Approximate values from a learned model for known or invented materials (not first-principles results).

ML-DFT-r2SCAN run on bcc indium, dilute Cu dopant finished: heat of solution from its element = 0.71 eV
ML-DFT-r2SCAN run on silver, dilute Si dopant finished: heat of solution from its element = 0.88 eV